Surrogate-model predictions

formula  space group  system  functional  remark  result
zinc-blende ZnS  -  B on Zn's site next to C on S's site  ML-estimated HSE06  -  binding energy (positive if they attract) (between neutral defects) 3.24 eV
crystalline InGaZnO4, with Ga and Zn ordered in rows  -  substitutional hafnium on the indium sublattice paired with lutetium replacing a gallium atom  ML-estimated HSE06  -  binding energy (positive if they attract) (Fermi level at the conduction band's bottom) 0.14 eV
InGaAs2  P-4m2  Cr_int in the +2 charge state, ordered zinc-blende  ML-predicted r2SCAN  -  long-range migration barrier 0.61 eV
SiO2  P3221  Br migration by the vacancy mechanism, α-quartz, on O's site, paired with a vacancy of O, charge -1  ML-HSE06  -  kinetic barrier to long-range diffusion 5.1 eV
wurtzite GaN  -  copper replacing a gallium atom next to a fluorine interstitial  ML-predicted HSE06  shallow levels aren't counted  depth of the +1/0 level below the CBM 3.03 eV
GaAs  F-43m  Cl hopping via vacancies, zinc-blende, on As's site, paired with a vacancy of As, charge +1  ML-estimated r2SCAN  -  migration energy 2.66 eV
monoclinic ZrO2  P21/c  Ag on the Zr site next to Ti at a Zr site  ML-predicted HSE06  -  binding energy (positive if they attract) (Ag_Zr(+1) + Ti_Zr(0) → Ag_Zr–Ti_Zr(+1)) 0.33 eV
monoclinic HfO2  -  Cu replacing a Hf atom paired with a vacant Hf site  estimated HSE06  -  binding energy (positive if they attract) (between neutral defects) 1.24 eV
diamond-cubic Ge  Fd-3m  nearest-neighbor pair of In replacing a Ge atom and Au at a Ge site  surrogate HSE06  shallow levels aren't counted  CBM-referenced depth of ε(0/-1) 0.59 eV
C  Fd-3m  As substituting for C and an extra K atom between lattice sites side by side  ML-estimated HSE06  -  binding energy of the pair in charge state +1 0.22 eV
LaAlO3  -  Au_int in charge state +3, rhombohedral  ML-predicted r2SCAN  -  migration barrier 2.16 eV
wurtzite AlN  P63mc  nearest-neighbor pair of substitutional tantalum on the aluminum sublattice and boron at an aluminum site  ML-estimated HSE06  shallow levels aren't counted  transition level above valence band (+2/+1) 3.52 eV